ML estimates for possibly hypothetical materials

Li2TeO4 [P4122], (110) surface, from the bulk band edges by ML-HSE06 → valence band maximum below the vacuum level 7.96 eV
Ba2Mg5Cd3As5O20F5 [C2/c], N on F's site, in the growth that favours it most by ML-r2SCAN with HSE06 band edges (remark: further charges may be stable) → formation energy (E_F = E_g/2) 3.54 eV